Estimates for ideal, clean interfaces

Formula	Method	Remark	Work per unit area to separate the interface into two free surfaces [J/m²]
tetragonal MoO2(101)/hexagonal LaCu2(0001) interface	surrogate r2SCAN+rVV10	-	2.74
rhombohedral SrCN2(01-12)/orthorhombic ZrGeTe4(010) interface	surrogate r2SCAN+rVV10	-	0.28
rhombohedral Ti5Al2C3(0001)/face-centered cubic Au(110) interface	surrogate r2SCAN+rVV10	-	3.98
hexagonal NdGa2(0001)/TaN(10-11) (P-6m2) interface	surrogate r2SCAN+rVV10	-	3.22
hexagonal Sr(10-11)/tetragonal Hf2Si(101) interface	surrogate r2SCAN+rVV10	-	1.51
I4/mmm Mn2Au(001) on Fm-3m KBr(110)	surrogate r2SCAN+rVV10	this method failed a lab check: work of separation	0.45
tetragonal CuAlS2(101)/rhombohedral BaSnF6(11-20) interface	surrogate r2SCAN+rVV10	-	0.89
orthorhombic Ag2O3(010)/trigonal HfS2(0001) interface	surrogate r2SCAN+rVV10	-	0.96